Estimated by a model fitted to DFT

ML-estimated HSE06 predicts that the K_La-Sn_La pair in hexagonal La2O3 (P-3m1) (remark: shallow levels aren't counted) has an energy of the +2/+1 transition above the valence band top of 0.24 eV.
ML-estimated HSE06 gives Mn at an interstitial site directly beside substitutional Sn on the Ge site in zinc-blende SiGe (an ordered alloy) (remark: shallow levels aren't counted) a +2/+1 level, VBM-referenced of 0.19 eV.
ML-predicted HSE06 predicts that Li at an interstitial site paired with W occupying one Hf site at nearest-neighbour distance in monoclinic HfO2 (P21/c) (remark: shallow levels aren't counted) has a transition level above valence band (-2/-3) of 5.55 eV.
estimated HSE06 predicts that the 1NN complex of Sb on the Ge sublattice with W at a site normally held by Ge in rutile GeO2 (remark: shallow levels aren't counted) has a (+3/+2) level measured from the valence band maximum of 2.24 eV.
ML-predicted HSE06 predicts that Li on Al's site next to Te on O's site in α-Al2O3 (remark: shallow levels aren't counted) has a transition level above valence band (+5/+4) of 0.32 eV.
estimated HSE06 predicts that N on O's site next to interstitial Cu in low quartz (SiO2) (remark: shallow levels aren't counted) has a thermodynamic charge transition level (+2/+1) from the valence band of 0.73 eV.
estimated HSE06 gives a single N atom replacing O and Na at a site normally held by Si on neighbouring sites in Si2N2O (Cmc21) (remark: shallow levels aren't counted) a -2/-3 charge-state transition energy above the VBM of 4.04 eV.
surrogate HSE06 predicts that the O vacancy next to an extra, interstitial F atom in monoclinic ZrO2 (P21/c) (remark: shallow levels aren't counted) has a +2/+1 ionization level above the VBM of 0.55 eV.
ML-predicted HSE06 predicts that the Be_i-Cl_i complex in hexagonal BN (remark: shallow levels aren't counted) has a transition level above valence band (+1/-1) of 4.58 eV.
ML-HSE06 predicts that the nearest-neighbour configuration of the Mo-on-Ga substitution and an extra Li atom between lattice sites in β-Ga2O3 (C2/m) (remark: shallow levels aren't counted) has a transition level above valence band (+4/+3) of 1.05 eV.
estimated HSE06 predicts that a single O interstitial next to one C atom in place of a host Al atom in w-AlN (remark: shallow levels aren't counted) has a position of the -1/-3 level above the VBM of 5.16 eV.
ML-HSE06 predicts that a Ti_Y substitution beside Ge replacing an Y atom in bixbyite Y2O3 (remark: shallow levels aren't counted) has a +2/0 ionization level above the VBM of 3.47 eV.